Machine-learning estimates, not calculations

{"formula": "diamond-cubic Ge", "sg": "Fd3̄m", "case": "vacancy-Mn pair (V_Ge–Mn_Ge)", "xc": "ML-estimated HSE06", "binding energy (positive if they attract) (Mn_Ge(0) + v_Ge(0) → Mn_Ge–v_Ge(0)) [eV]": 1.54}
{"formula": "C-type Sc₂O₃", "case": "Cl-Al pair (Cl_O–Al_Sc)", "xc": "surrogate HSE06", "binding energy (positive if they attract) (between neutral defects) [eV]": 1.05}